InAs/In0.5Al0.5As0.9375Sb0.0625 on InAs(001) | ML-HSE06 with spin–orbit coupling | estimated energy gap of InAs: 0.290 eV
In₀.₆₂₅Al₀.₃₇₅As₀.₆₈₇₅P₀.₃₁₂₅/In₀.₃₁₂₅Al₀.₁₂₅Ga₀.₅₆₂₅As₀.₆₂₅P₀.₃₇₅ heterojunction, coherently strained to (110)-oriented Ge | ML-HSE06 with spin–orbit coupling | estimated energy gap of In₀.₆₂₅Al₀.₃₇₅As₀.₆₈₇₅P₀.₃₁₂₅: 1.34 eV
In0.3125Ga0.6875As/In0.5625Al0.4375P on GaAs(001) | ML-HSE06 with spin–orbit coupling | estimated energy gap of In₀.₃₁₂₅Ga₀.₆₈₇₅As: 0.87 eV
MgS/ZnMgSe (75% Zn) heterojunction, coherently strained to (001)-oriented In₀.₆₈₇₅Al₀.₃₁₂₅P | ML-HSE06 with spin–orbit coupling | estimated energy gap of MgS: 4.45 eV
ZnCdSe (56.25% Zn)/AlP heterojunction, coherently strained to (001)-oriented GaAs | ML-HSE06 with spin–orbit coupling | estimated energy gap of Zn₀.₅₆₂₅Cd₀.₄₃₇₅Se: 1.75 eV
AlAs0.625Sb0.375/In0.25Al0.75As on GaAs(001) | ML-HSE06 with spin–orbit coupling | estimated energy gap of AlAs₀.₆₂₅Sb₀.₃₇₅: 1.26 eV
InGaAs (56.25% In)/AlPSb (12.5% Sb) heterojunction, coherently strained to (110)-oriented In₀.₀₁₂₅Al₀.₉₈₇₅As | ML-HSE06 with spin–orbit coupling | estimated energy gap of In₀.₅₆₂₅Ga₀.₄₃₇₅As: 0.68 eV
ZnSe/Hg₀.₄₃₇₅Zn₀.₁₂₅Mg₀.₄₃₇₅S₀.₇₅Te₀.₂₅ heterojunction, coherently strained to (001)-oriented Cd₀.₈₇₅Mg₀.₁₂₅S | ML-HSE06 with spin–orbit coupling | estimated energy gap of ZnSe: 2.08 eV